Estimated by a model fitted to DFT

When Ba (110) on top of Al-terminated 211 MAX-structured Ta2AlC (0001) is calculated with ML-predicted r²SCAN+rVV10 (remark: this method has passed no lab check, and failed one on pairs that react), the ideal work of separation is 1.75 J/m2.

When tetragonal Mo5Si3 (110) grown on CrSi2-type NbGe2 (10-10) is calculated with ML-predicted r²SCAN+rVV10, the ideal work of separation is 3.6 J/m2.

We ran ML-predicted r²SCAN+rVV10 on orthorhombic Sr2Sn (100) grown on orthorhombic LaFeO3 (110) and found that its ideal work of separation is 1.98 J/m2.

We ran ML-predicted r²SCAN+rVV10 on rhombohedral Ti8C5 (0001) grown on tetragonal FeNi (001) and found that its ideal work of separation is 4.98 J/m2.

When tetragonal Ta2Si (112) grown on body-centered cubic Nb (100) is calculated with ML-predicted r²SCAN+rVV10, the ideal work of separation is 4.29 J/m2.

We ran ML-predicted r²SCAN+rVV10 on P4/nmm TaMoN(001) on F-43m ScAuSn(100) (remark: this method failed a lab check: work of separation) and found that its ideal work of separation is 1.2 J/m2.

We ran ML-predicted r²SCAN+rVV10 on AgMg (110) on top of molybdenum disilicide-structured MoSi2 (001) (remark: this method has passed no lab check, and failed one on pairs that react) and found that its ideal work of separation is 2.16 J/m2.

When tetragonal NbP (001) grown on hexagonal AuSn (0001) is calculated with ML-predicted r²SCAN+rVV10, the ideal work of separation is 3.21 J/m2.

We ran ML-predicted r²SCAN+rVV10 on R-3m Sb(0001) on P63/mmc Re(0001) and found that its ideal work of separation is 1.82 J/m2.

We ran ML-predicted r²SCAN+rVV10 on Fm-3m Cu(100) on Fm-3m MnSe(100) (remark: this method failed a lab check: work of separation) and found that its ideal work of separation is 1.37 J/m2.

When P63mc AlN(10-10) on I41/amd TbAsO4(110) is calculated with ML-predicted r²SCAN+rVV10, the ideal work of separation is 1.87 J/m2.

When RuAl (110) on top of SiO2 (111) (α-cristobalite type) is calculated with ML-predicted r²SCAN+rVV10 (remark: this method failed a lab check: a work of adhesion's change between two substrates), the ideal work of separation is 0.98 J/m2.

We ran ML-predicted r²SCAN+rVV10 on cubic HoTl (110) grown on cubic ScPdSb (110) (remark: this method failed a lab check: work of separation) and found that its ideal work of separation is 2.1 J/m2.

When NaCl-type PaN (100) grown on hexagonal BaAg5 (10-10) is calculated with ML-predicted r²SCAN+rVV10, the ideal work of separation is 1.88 J/m2.

We ran ML-predicted r²SCAN+rVV10 on A15 Nb3Te (100) grown on B1 HoS (100) and found that its ideal work of separation is 2.02 J/m2.

We ran ML-predicted r²SCAN+rVV10 on orthorhombic Nb3B4 (001) grown on tetragonal FeNi (001) and found that its ideal work of separation is 4.25 J/m2.

We ran ML-predicted r²SCAN+rVV10 on Cd (0001) on top of FeB-structured HfSi (111) (remark: this method has passed no lab check, and failed one on pairs that react) and found that its ideal work of separation is 1.62 J/m2.

When Ni (001) on top of ZrO2 (111) (baddeleyite type) is calculated with ML-predicted r²SCAN+rVV10 (remark: this method failed a lab check: a work of adhesion's change between two substrates), the ideal work of separation is 1.57 J/m2.

We ran ML-predicted r²SCAN+rVV10 on hexagonal YB2 (10-10) grown on cubic TiIr3 (110) and found that its ideal work of separation is 6.35 J/m2.

We ran ML-predicted r²SCAN+rVV10 on hexagonal Be (0001) grown on orthorhombic PdF4 (110) (remark: this method failed a lab check: work of separation) and found that its ideal work of separation is 5.38 J/m2.

When orthorhombic PtGe2 (110) grown on cubic RuAl (110) is calculated with ML-predicted r²SCAN+rVV10, the ideal work of separation is 3.08 J/m2.

We ran ML-predicted r²SCAN+rVV10 on I41/amd YSi2(001) on Fm-3m Ni(100) and found that its ideal work of separation is 4.09 J/m2.

We ran ML-predicted r²SCAN+rVV10 on face-centered cubic Au (110) grown on cubic Sc4C3 (110) (remark: this method failed a lab check: work of separation) and found that its ideal work of separation is 3.05 J/m2.

When cubic Ir3Ge7 (100) grown on FeB-type TiB (210) is calculated with ML-predicted r²SCAN+rVV10, the ideal work of separation is 3.16 J/m2.